Surrogate-model predictions

alpha-BeO, nearest-neighbor pair of Zn substituting for Be and Fe on the Be site / ML-HSE06 (remark: shallow levels aren't counted) / CBM-referenced depth of ε(0/-1) 2.14 eV
β-Si3N4, Zr_Si-C_i pair / ML-estimated HSE06 (remark: shallow levels aren't counted) / CBM-referenced depth of ε(-2/-3) 0.04 eV
monoclinic HfO2, vacancy left by a missing O atom next to the P_O substitutional defect / ML-predicted HSE06 (remark: shallow levels aren't counted) / charge transition level (+3/+1) below the conduction band minimum 3.65 eV
wurtzite GaN in P63mc, complex of Cl on the N site and substitutional Hf on the Ga sublattice / surrogate HSE06 (remark: shallow levels aren't counted) / distance of the +3/+1 level below the conduction band 0.81 eV
diamond cubic Si in Fd-3m, interstitial Cr next to interstitial vanadium (V, which isn't a vacancy) / estimated HSE06 hybrid DFT (remark: shallow levels aren't counted) / (+/0) thermodynamic transition level below the conduction band edge 0.08 eV
alpha-Al2O3, Ca at a site normally held by Al with a single N interstitial as its nearest neighbour / estimated HSE06 (remark: shallow levels aren't counted) / CBM-referenced depth of ε(-1/-2) 3.83 eV
β-Ga2O3, P on O's site next to W on Ga's site / ML-HSE06 (remark: shallow levels aren't counted) / E_C − ε(+6/+4) 3.11 eV
4H-SiC in P63mc, nearest-neighbor pair of a Li interstitial and Ge at a Si site / ML-predicted HSE06 (remark: shallow levels aren't counted) / depth of the +1/-1 level below the CBM 0.01 eV
rutile germanium oxide in P42/mnm, No. 136, Zr on the Ge site adjacent to vanadium at an interstitial site / ML-predicted HSE06 hybrid DFT (remark: shallow levels aren't counted) / trap depth E_c − E_t (+2/+1) 0.98 eV
low quartz (SiO2), nearest-neighbour configuration of substitutional Sr on the Si site and the Cr interstitial / estimated HSE06 (remark: shallow levels aren't counted) / -1/-2 transition level relative to the CBM (downward) 0.74 eV
InGaZnO4 in P2/m, nearest-neighbor pair of tantalum on the zinc site and a Se_O substitution, an ordered alloy / ML-HSE06 (remark: shallow levels aren't counted) / CBM-referenced depth of ε(+5/+3) 2.75 eV